AcLaB$_6$H$_{24}$ in Fm$\bar{3}$c
functional: ML-DFT (r2SCAN)
predicted band gap: 5.4 eV

Zn0.25Cd0.75S/Cd0.5625Mg0.4375S0.3125Se0.6875 on AlAs(110)
functional: ML-HSE06 + spin-orbit coupling
remark: this method failed a lab check
hole barrier from the first layer into the second: -0.3 eV